Estimates, from a fitted model

Columns: ML-estimated a-axis lattice constant [nm]; ML-estimated thermal conductivity [W/(m K)]; ML-estimated Debye temperature θ_D [K]; ML-estimated Hill shear modulus [GPa]; ML-estimated volume per atom [Å³]
CGa<sub>0.8</sub>Mn<sub>3</sub>Sn<sub>0.2</sub> (Pm-3m) 0.420 5.1 421 73 12.05
Eu<sub>3</sub>As<sub>2</sub>O<sub>8</sub> (R-3c) 0.84 3.34 345 44.1 13.94
Sc4Sb6Ru7 (Im-3m) 0.84 8.1 307 69 17.89
Ge<sub>3</sub>HgMn<sub>2</sub> (Fd-3m) 0.75 5.7 274 42.2 17.36
ScNi<sub>2</sub>Ge<sub>2</sub> (I4/mmm) 0.388 23.3 336 41.7 14.91
Sb<sub>1.53</sub>SnBi<sub>0.47</sub>Te<sub>4</sub> (R-3m) 0.430 0.63 166 18.9 32.0
Ti2InPt2 (P42/mnm) 0.67 12.4 282 62 16.75
Cs5Al (P4/mmm) 0.64 5.3 53.0 1.22 87.1
HgSb2Se4 (I-43d) 0.84 0.57 145 12.5 27.2
CeCaAsO (P4/nmm) 0.421 2.50 304 39.5 21.7
K<sub>2</sub>HfCu<sub>3</sub>F<sub>12</sub> (R-3m) 0.70 1.65 299 22.7 14.26
DyCe2Ge2 (I4/mmm) 0.64 1.35 228 35.3 26.5
Al4.62Na0.71Mg2.05Si1.16Fe0.182Cr0.078O12 (P63/m) 0.95 4.62 737 76 10.55
BaGdCoCuO<sub>5</sub> (P4/mmm) 0.386 3.49 380 66 12.74
Ni2DyGe2 (I4/mmm, no. 139) 0.402 21.5 323 49.1 15.95
Mn<sub>2.48</sub>Fe<sub>0.52</sub>Sn (P6<sub>3</sub>/mmc) 0.609 3.91 302 45.3 15.24
Mn0.63Fe3.37N (Pm-3m) 0.401 10.2 386 68 10.91
Mn<sub>3</sub>CdNi (Pm-3m) 0.427 14.1 339 57 14.86
CaBeAgSb<sub>2</sub> (P-3m1) 0.435 1.83 242 26.0 22.8
P4H4BrNO6 (P6/mmm) 0.74 2.01 281 11.8 13.41
Zr<sub>0.5</sub>Ti<sub>0.5</sub>V<sub>2</sub>Ga<sub>4</sub> (I4/mmm) 0.65 4.78 454 89 15.19
BiCu<sub>6.4</sub>Mn<sub>0.6</sub>O<sub>12</sub> (Im-3) 0.80 4.82 428 60 10.59
KBaSb (P-62m) 0.90 1.02 175 13.6 40.1
HoHf<sub>6</sub>Pt<sub>6</sub> (P6/mmm) 0.65 12.4 238 63 18.77
Sr<sub>6</sub>MnBr<sub>5</sub> (P6<sub>3</sub>/mcm) 0.98 1.26 166 11.7 35.2
Y<sub>3</sub>NiGaO<sub>7</sub> (P6<sub>3</sub>) 0.82 2.67 488 69 12.39
Ti<sub>0.98</sub>Si<sub>0.02</sub>N (Fm-3m) 0.439 51 851 190 9.60
V<sub>2</sub>P<sub>0.78</sub>As<sub>0.22</sub>C (P6<sub>3</sub>/mmc) 0.312 27.3 683 140 11.29
La1.2Ba0.02Sr2.68IrO7.35 (R-3m) 0.64 1.78 354 46.9 14.59
Zr<sub>0.9</sub>Rh<sub>0.3</sub>Fe<sub>5.7</sub>Sn<sub>6</sub> (P6/mmm) 0.552 4.19 349 63 16.87
Zn<sub>0.9</sub>Mg<sub>0.1</sub>Al<sub>2</sub>O<sub>4</sub> (Fd-3m) 0.81 10.1 750 106 9.48
Sr<sub>2</sub>Fe<sub>2</sub>CuAs<sub>2</sub>O<sub>2</sub> (I4/mmm) 0.394 2.58 269 45.1 16.67